Formula & Space group & Theory & Predicted band gap [eV] \\
\hline
UCa4K2C4O16 & P-1 & ML-HSE06 & 3.88 \\
AsF3 & Ama2 & ML-evGW0 & 9.43 \\
Sn2SbS2I3 & Cmc21 & ML-HSE06 & 1.73 \\
Li2PtCl4 & C2/m & ML-HSE06 & 2.86 \\
monoclinic La$_3$LuS$_4$Br$_{28}$ & P2$_1$/m, #11 & ML-HSE06 & 2.82 \\
rhombohedral CdZnGe$_2$As$_4$ & R3c, #161 & ML-HSE06 & 0.00 \\
YAlB2O6 & C2/c & ML-HSE06 & 7.33 \\
cubic Sb$_3$ScO$_6$ & Ia$\bar{3}$, #206 & ML-HSE06 & 3.31 \\